| formula | functional | remark | contact angle θ [degrees] |
|---|---|---|---|
| interface between Pt3Sn(111) and α-MoB-type WB(112) | ML-r²SCAN+rVV10 | this method failed a lab check | 11 |